Surrogate-model predictions

crystal & functional & remark & work of separation (WoS) [J m-2] \\
\hline
R-3m B13C2(0001) on Fd-3m LaRu2(111) & surrogate r²SCAN+rVV10 & - & 4.8 \\
Pnma Cr3C(001) on P63/mmc La(0001) & surrogate r²SCAN+rVV10 & - & 3.2 \\
TaB$_{2}$ (0001)/SrCl$_{2}$ (111) & surrogate r²SCAN+rVV10 & this method failed a lab check: work of separation & 0.7 \\
Ir (100)/La$_{2}$BiO$_{2}$ (103) & surrogate r²SCAN+rVV10 & - & 2.5 \\